{"compound": "melt-quenched amorphous tin-arsenic (70 at.% Sn and 30 at.% As)", "method": "ML-r²SCAN+rVV10", "remark": "a learned potential made the glass", "elastic modulus (E) [GPa]": 42.8}